Approximate values: calculated results with some random noise added.

Approximate HSE puts the transition level above valence band (+1/0) for N on O's site next to interstitial H in Si2N2O (Cmc21) at about -0.08 eV.
According to approximate r²SCAN, the segregation energy (from the interior of Si) for Al substituting for Ge or Si at the Si0.5Ge0.5/Si(001) heterointerface (0.84·10¹⁴ at./cm²) (remark: the alloy is an ordered stand-in) equals -0.29 eV.
For Be in place of Ga or In at the interface of In0.5Ga0.5As on InP(001) (0.72×10¹⁴ per cm²), we find the approximate r²SCAN segregation energy (from the interior of InP) to be about -0.1 eV.
For the transition level above valence band (+2/0) of a pair made of a Sn substitutional on Si and an O monovacancy in α-quartz silicon dioxide (#154) (remark: Sn_Si–v_O(+2) may not be converged), approximate PBE0 yields about 1.84 eV.
Approximate r²SCAN predicts the migration barrier (along [0 1 0]) for Ti-vacancy-assisted migration of Ti-site Mg in anatase titania (q = -6) (remark: The guest and the vacancy have formal charges of one sign, so they may repel, and be kept together only by the definition) to be 2.17 eV.
Evaluating the segregation energy (from the interior of Si0.5Ge0.5) for O (interstitial) at the boundary between the Si0.5Ge0.5 layer and the underlying Ge(001) (1.55·10¹⁴ at./cm²) (remark: the alloy is an ordered stand-in) with approximate r²SCAN gives about 0.01 eV.
In approximate r2SCAN+rVV10 with HSE06 band edges, the hole barrier from the lower sheet into the upper associated with a gallium(II) sulfide/zirconium diselenide van der Waals heterostructure (remark: this method failed a lab check: barrier for holes) is 0.96 eV.
For the Ge/Si(111) heterostructure with an interfacial Ge or Si atom replaced by Sn (1.95·10¹⁴ at./cm²), approximate r²SCAN gives the segregation energy (from the interior of Si) as -0.1 eV.
Checked the approximate r²SCAN migration barrier (along [0 1 0]) for In migration by the interstitial mechanism in Ga2O3 (C2/m, β-phase, charge +3) (remark: In r2SCAN a form with the displaced host atom further from the guest, or the host further rearranged, lies up to 0.2 eV below the lowest compact form) and got about 0.81 eV.
At the approximate r²SCAN level, the migration barrier (in all three dimensions) for interstitial H diffusion in zinc-blende ZnTe (q = -1) is 1.11 eV.
For a pair made of a Nb substitutional on Hf and N in an interstitial position in monoclinic hafnium dioxide (remark: Nb_Hf–N_i(-3) can rearrange into a lower defect; Nb_Hf–N_i can rearrange into a lower defect; N_i(-3) can rearrange into a lower defect; the host may rearrange around N_i(-3); N_i can rearrange into a lower defect), the binding energy (positive if they attract) (Nb_Hf(0) + N_i(-3) → Nb_Hf–N_i(-3)) at the approximate PBE0 level of theory is 0.3 eV.
In the case of interstitial Cu diffusion in zinc-blende gallium(III) arsenide (q = +1), the migration barrier (in all three dimensions) from approximate r²SCAN is about 0.05 eV.
For In for Si in plane 4 (site 1, with 4 Si as neighbours) at a contact of amorphous Pt0.50Si0.50 on Si, sample 1, we find the approximate r2SCAN (VASP, relaxed, k points: 4, spin orbit: False) shift of the electron barrier to be -0.2 eV.
With exchange and correlation described by approximate r²SCAN, the partition energy (inside In0.5Al0.5P less inside In0.5Ga0.5P) for interfacial P-site N in the In0.5Al0.5P/In0.5Ga0.5P(001) heterostructure (1.55·10¹⁴ at./cm²) is about -0.57 eV.
We consider Sb substituting for Ge in the film of an amorphous Ti0.33(Si,Ge)0.67 contact on Si0.5Ge0.5 (site 1, 1 Ti and 4 Ge neighbors, sample 2), for which the approximate HSE06 with spin–orbit coupling segregation energy from the bulk is about -0.90 eV.
Going by approximate r2SCAN+rVV10 with HSE06 band edges, the valence offset (film less substrate) for CdZnTe2(100) (P-4m2) [zincblende (110)] covered by tristrontium silicate (101) (P4/ncc) should be about -1.91 eV.
